Neural-network predictions (not first-principles results):

ScPtCuSn [F-43m]; ML-DFT (r2SCAN); imaginary part of the interband dielectric function at 1.5 eV: 39.5
RbNa(NH2)2 [P2/c]; ML-r2SCAN+rVV10; bandgap calculated with spin–orbit coupling (SOC): 2.39 eV
NaTl$_{2}$PSe$_{3}$S [Cm]; ML-r2SCAN+rVV10; estimated smallest direct gap: 1.37 eV
rhodium thulium bismuth oxide (RhTmBi$_{2}$O$_{6}$) [Pmc2$_{1}$]; ML-DFT (r2SCAN) (remark: 4f levels left out); estimated smallest direct gap: 1.57 eV
intermetallic HfRh$_{3}$Ni [P2$_{1}$/m]; ML-DFT (r2SCAN); maximum plasma frequency: 3.57 eV
intermetallic BaLiZnCr$_{2}$ [I$\bar{4}$m2]; ML-DFT (r2SCAN); R at λ = 450 nm: 47.4 %
Mg$_{3}$Zn$_{2}$TeS$_{4}$ [Imm2]; ML-r2SCAN+rVV10 and r2SCAN; dimensionless Fröhlich coupling strength for electrons: 0.73
Mg$_{2}$SeTe [P$\bar{4}$m2]; ML-DFT (r2SCAN); electronic band gap at the r2SCAN level without SOC: 2.77 eV
Mn2Fe3Pu(PO4)6 [R3]; ML-r2SCAN+U; Θ$_{D}$: 512 K
lanthanum niobium selenide (LaNbSe$_{4}$) [I$\bar{4}$2m]; ML-r2SCAN+rVV10; effective mass of electrons along the crystallographic c axis: 0.93 m0
Cs5Rb7V2Ge3Te14S3 [I4/m]; ML-r2SCAN+rVV10 shifted to the HSE06 gap; birefringence at 589 nm: 0.42
barium tungsten oxide (Ba$_{7}$W$_{4}$O$_{19}$) [C2/m], hydrogen interstitial ($\mathrm{H_{i}}$); ML-hybrid DFT (HSE06) (remark: further charges may be stable); charge-state transition level (+1/0) under the CBM: 0.61 eV
As$_{3}$OsGe$_{3}$ [C2/m]; ML-DFT (r2SCAN); luminous transmittance of a 10 nm thick film: 30.8 %
Ca$_{2}$V$_{7}$GeP$_{3}$Pt$_{5}$ [P$\bar{4}$m2]; ML-DFT (r2SCAN); N(E$_{F}$) including spin-orbit coupling: 0.470 per eV per atom
C$_{18}$H$_{14}$PNO$_{2}$ [P$\bar{1}$]; ML-DFT (r2SCAN); electronic band gap at the r2SCAN level without SOC: 3.35 eV
rubidium scandium lutetium oxide (Rb$_{4}$ScLu$_{3}$O$_{8}$) [Cmmm]; ML-r2SCAN+rVV10; effective mass of electrons along the crystallographic c axis: 0.63 m0
intermetallic LaPd$_{2}$In [P6$_{3}$/mmc]; ML-DFT (r2SCAN); R at λ = 633 nm: 48.5 %
Ca$_{2}$AgAtO$_{6}$ [P3]; ML-DFT (r2SCAN); crystal density: 5.73 g/cm^3
Mg$_{2}$In$_{3}$FeCuS$_{8}$ [P1]; ML-DFT (r2SCAN); vibrational Helmholtz energy A$_{vib}$ at 100 K: 34.2 meV per atom
amorphous Na-doped Al$_{2}$O$_{3}$ (13 cation % Na); ML-r2SCAN+rVV10 (remark: a learned potential made the glass); mean cationic coordination number ⟨CN⟩: 4.63
Ac$_{9}$La$_{3}$V$_{6}$MoO$_{36}$ [P2$_{1}$]; ML-DFT (r2SCAN); bandgap calculated with spin–orbit coupling (SOC): 3.20 eV
C$_{12}$H$_{9}$Br$_{3}$O$_{2}$Zn [P$\bar{1}$]; ML-r2SCAN+rVV10 shifted to the HSE06 gap; energy at which direct absorption first reaches 1 per micrometre: 4.08 eV
FeLaCuAu [F-43m]; ML-DFT (r2SCAN); N(E$_{F}$) including spin-orbit coupling: 0.585 per eV per atom
intermetallic Ba$_{7}$Hf$_{3}$Zn$_{12}$Au$_{4}$ [Cm]; ML-DFT (r2SCAN); imaginary part of the dielectric constant at a wavelength of 633 nm: 16.1
intermetallic Ca$_{2}$Ag$_{12}$W [C2/m]; ML-DFT (r2SCAN); cohesive energy E$_{c}$: 3.06 eV atom⁻¹
GeIrRh [P-4m2]; ML-DFT (r2SCAN); DOS at E$_{F}$: 0.80 per eV per atom
Ba(110) on top of Nb$_{2}$O$_{5}$(100) (B-type pentoxide structure); ML-r2SCAN+rVV10 (remark: this method failed a lab check); wetting angle θ: 0 degrees
intermetallic IrPd$_{2}$Ga$_{3}$ [P4/mmm]; ML-DFT (r2SCAN); R at λ = 633 nm: 53.1 %
CaNi2CuGa4 [R-3m]; ML-DFT (r2SCAN); stiffness matrix element C$_{13}$: 43 GPa
La3GaSi2 [Pnma]; ML-DFT (r2SCAN); atomic volume: 27.1 Å3/atom
intermetallic Hf$_{4}$MoRu$_{5}$ [P4/mmm]; ML-DFT (r2SCAN); average interband contribution to Im(ε) in the 800–2500 nm range: 37.5
thallium lutetium tungsten oxide (TlLuW$_{2}$O$_{8}$) [C2/c], tungsten self-interstitial ($\mathrm{W_{i}}$); ML-hybrid DFT (HSE06) (remark: further charges may be stable); charge-state transition level (+1/0) under the CBM: 0.92 eV